compound  symmetry  method  below-gap reflectance
Li2 O5 Zn4  Pnnm  ML-r2SCAN  0.106
Cr2 F14 O2 Pd3  P42/mnm  ML-r2SCAN+U and HSE06  0.085
O4 Sb1 Sc1  Pnc2  ML-HSE06  0.109
Ga2 Se4 Sr1  R-3m  ML-HSE06  0.170
Ga1 O7 Sb1 Y2  Imma  ML-HSE06  0.104
Ra2Na9Mn2Ga6Sb3O24  P21/c  ML-HSE06  0.087
C16H14FeNi6S4  P-1  ML-HSE06  0.142
Ba2 In1 O6 Ta1  C2/m  ML-r2SCAN  0.122
Ba2 F1 La1 O9 Si3  P21/m  ML-HSE06  0.0637
Cs1 Ge1 S3  P21/c  ML-r2SCAN and r2SCAN+rVV10  0.113
F5 K2 La1  Pnma  ML-HSE06  0.0348
Mn1 O6 Pb1 Zr1  P42nm  ML-r2SCAN+U and HSE06  0.170
Mg1 O6 Sb2  Amm2  ML-HSE06  0.095
As1 Ga1 S3 Se1  P1  ML-r2SCAN  0.175
Ca3 Cu2 Mg2 P4  P-3m1  ML-HSE06  0.241
O4 Sr1 Te1  R-3m  ML-HSE06  0.079